Surrogate-model predictions

P-6m2 ZrTe(10-10)/R-3m CdCN2(11-20) junction | ML-predicted r2SCAN+rVV10 (remark: this method failed a lab check: work of separation) | work of interfacial separation: 0.39 J/m2